To the reader: each result here is what a machine-learned model estimates the named functional would give, not a calculation or measurement. Some random noise has been added.

ML-predicted DFT-r2SCAN puts the segregation energy (final minus initial energy as the dopant leaves the semiconductor interior for the best interface site) for the F_i defect sitting between the iridium film and the silicon (110) surface (remark: an idealized interface) at about -1.4 eV.
The predicted binding energy (positive if they attract) (between neutral defects) for a zirconium–chromium defect pair (Zr(i)–Cr(Al)) in θ-alumina (C2/m, No. 12), using ML-predicted DFT-HSE06, is 4.1 eV.
Estimated complex binding energy for neutral pair from neutral constituents (energy cost of separating the pair) for calcium at a substitutional site complexed with bismuth at a substitutional site in diamond cubic Si (ML-predicted DFT-HSE06): 2.0 eV.
In this work, the binding energy of the complex (isolated defects minus complex) for neutral defects for the (Ta(Si)–Znᵢ) defect complex in silicon-I at the ML-predicted DFT-HSE06 level is about 1.2 eV.
Based on ML-predicted DFT-r2SCAN, the dopant segregation energy for the Nb interstitial in the interfacial region of Rh₂Sb/silicon (110) (remark: an idealized interface) is estimated at -2.81 eV.
The predicted E_bind (> 0 is attractive) for neutral defects for Se on Si's site next to interstitial N in zinc-blende SiGe (F-43m, an ordered alloy), using ML-predicted DFT-HSE06, is 1.0 eV.
The ML-predicted DFT-HSE06 number for the binding energy (positive if they attract) (between neutral defects) of S on Ge's site next to Sb on Si's site in zinc-blende SiGe (F-43m, an ordered alloy) is about 1.3 eV.
In this work, the work of adhesion (energy per area to part the interface into relaxed surfaces, leaving the impurity where the energy is lower) for the gold (001)/Hf-terminated strontium hafnate (101) interface with 6.0 O atoms per square nanometre (remark: not checked against measurements) at the ML-predicted DFT-r2SCAN level is 0.8 J/m2.
The interstitial trapping energy (energy before capture minus energy after, neutral charge states throughout) obtained with ML-predicted DFT-HSE06 for one Hf atom in an interstitial position attached to the Bi4V complex in Ge is about 0.6 eV.
The work of separation (relaxed separated slabs minus the joined interface, per unit area, with the impurity on its preferred side) that ML-predicted r2SCAN+rVV10 assigns to an interface holding 6.5e14 B atoms per square centimetre between rhodium (001) and corundum-structured gallium oxide (112̄0) (remark: this method failed a lab check: a work of adhesion's change between two substrates) is about 2.0 J/m2.
Result for the complex formed when an interstitial Fe atom joins a complex of one vacancy and one Se on adjoining lattice sites in diamond-cubic Ge, ML-predicted DFT-HSE06 level, interstitial detachment energy (cost of moving the added interstitial far from the cluster, all species neutral): about 3.15 eV.
Estimated interstitial binding energy (relative to the existing neutral cluster and a distant neutral interstitial, positive if bound) for the defect in diamond-cubic Ge (Fd-3m) made by adding the Hf_i defect to a single Si3V defect (ML-predicted DFT-HSE06): 3.6 eV.
The ML-predicted DFT-HSE06 functional places the E_b (neutral defects, positive = bound) for the Sc-Ru pair (Sc_i–Ru_i) in CdTe at about 2.3 eV.
When a complex of a tungsten vacancy and a fluorine-for-selenium substitution (V_W–F_Se) in 2H-WSe₂ is treated with ML-predicted DFT-HSE06, the E_bind (positive means attraction) for neutral defects is about 1.7 eV.
